Formula, Space group, Theory, Cohesive energy [eV/atom]
ZrTi2N, C2/m, ML-r2SCAN, 6.0
Co3La4Si8, Pmm2, ML-r2SCAN, 5.2
Mo3N4, P-3, ML-r2SCAN, 5.6
AlZnZr, Imma, ML-r2SCAN, 4.1
Al2Pt3Pd2, C2/m, ML-r2SCAN, 5.4
Pd4FeCu2Sb, I41/amd, ML-r2SCAN, 4.2
ZnAu2Y2Si, P3m1, ML-r2SCAN, 4.4
Ag2Rh2W, Immm, ML-r2SCAN, 4.9